These calculated values have been blurred a little, so none is exact

| Crystal | Symmetry | System | Theory | Binding energy (positive if they attract) (N_O(-1) + Ta_Hf(-1) → N_O–Ta_Hf(-2)) [eV] |
|---|---|---|---|---|
| HfZrO4 | Pc | nearest-neighbor pair of a Ta_Hf substitution and N in place of one O atom, an ordered alloy | approximate HSE06 | 0.08 |